A fitted model's guesses for known or invented materials (not first-principles results).

At the ML-DFT-HSE06 level, P on the Si site (PSi) in SiO2 [Cm, #8] (remark: further charges may be stable) shows a (−1/0) level relative to the valence band maximum of 6.02 eV.
According to ML-r²SCAN+rVV10, a (110) slab of K3Rb3Hf2ZrS9 [C2/c, #15] has a VBM depth below vacuum of 4.30 eV.
According to ML-DFT-r2SCAN, a (100) slab of SrGa3Y [I4mm, #107] has a workfunction of 3.57 eV.
At the ML-DFT-r2SCAN level, Ta4NbSi3 [I4/mcm] shows a free-carrier plasma frequency of 2.94 eV.
At the ML model of the study of adsorption in HSE06 (starting from r²SCAN's structures) level, a (0001) slab of Pd12Mn6Ga [R-3, #148] shows a DFT-HSE06 adsorption energy of atomic fluorine of -0.36 eV.
At the ML-HSE06 + spin-orbit coupling level, the interface of Zn0.0625Mg0.9375S0.75Se0.25 with AlSb0.0625As0.9375 on a (001) In0.375Al0.625As substrate (remark: this method failed a lab check) shows a conduction band offset (second layer relative to the first layer) of -0.19 eV.
According to ML-DFT-r2SCAN, amorphous 45.4Al2O3–33.8SiO2–8.5Sc2O3–12.3MgO (mol%) (remark: a learned potential made the glass) has a ΔE_form of -3.12 eV per atom.
According to ML-r²SCAN+rVV10, P63/mmc Ti(0001) on Fm-3m TiN(100) (remark: this method failed a lab check) has a W_sep of 3.49 J/m².
At the ML-r²SCAN+rVV10 level, GaGeAs2P2Pb2 [R-3m, #166] shows a bulk modulus K of 54 GPa.
According to ML-r²SCAN+U and PBEsol+U, Cs2Li3FeO4 [Ibam, #72] has a high-frequency dielectric constant ε∞ of 3.75.
According to ML-r²SCAN+rVV10, the (11-2) surface of C6O3As6 [P21] has a specific surface energy of 0.24 J/m².
At the ML-DFT-HSE06 level, GaBi2P [Pmm2, #25] shows a predicted band gap Eg of 0.00 eV.
At the ML-r²SCAN+rVV10 with HSE06 band edges level, P63/mmc MoS2(0001) on R-3c Cr2O3(01-12) shows a valence band offset (film relative to the substrate) of 1.26 eV.
At the ML-DFT-r2SCAN level, Ca8PtGe15O40 [P2, #3] shows a G-modulus of 63 GPa.
At the ML-DFT-r2SCAN level, a film of InP3 on AlGaN2(10-10) shows an interfacial energy per unit area (γ_int) of 1.69 J/m².
At the ML-DFT-HSE06 level, a (010) slab of Ba2SrBeO4 [C2/c, #15] (from the bulk band edges) shows a VBM depth below vacuum of 3.66 eV.